ML-r2SCAN+rVV10 with HSE06 band edges predicts that an YOF(0001) (R-3m)/Ca2Al2O5(110) (Ima2) junction has a VBM of the film relative to the substrate of -2.07 eV.

ML-r2SCAN+rVV10 with HSE06 band edges predicts that a La2SiO5(100) (P2_1/c)/LaInO3(110) (Pnma) junction has a VBM of the film relative to the substrate of -0.33 eV.

ML-r2SCAN+rVV10 with HSE06 band edges gives a BaTiO3(100) (P4mm)/CuInSe2(101) (I-42d) junction a VBM of the film relative to the substrate of -2.04 eV.

ML-r2SCAN+rVV10 with HSE06 band edges predicts that a La4Ti3O12(10-14) (R-3)/Ca2PI(10-14) (R-3m) junction has a VBM of the film relative to the substrate of -2.79 eV.

ML-r2SCAN+rVV10 with HSE06 band edges gives a Lu2O3(110) (Ia-3)/AgAlO2(11-20) (P6_3/mmc) junction a VBM of the film relative to the substrate of -0.78 eV.

ML-r2SCAN+rVV10 with HSE06 band edges predicts that a ScAl3N4(010) (Cm) [wurtzite (11-20)]/InVO4(010) (Cmcm) junction has a VBM of the film relative to the substrate of 1.52 eV.

ML-r2SCAN+rVV10 with HSE06 band edges gives a HfO2(010) (Pbca)/MoSe2(0001) (P6_3/mmc) junction a VBM of the film relative to the substrate of -3.02 eV.

ML-r2SCAN+rVV10 with HSE06 band edges gives a ScAl3C3(10-10) (P6_3/mmc)/Zr3GeO8(001) (I-42m) junction a VBM of the film relative to the substrate of 4.21 eV.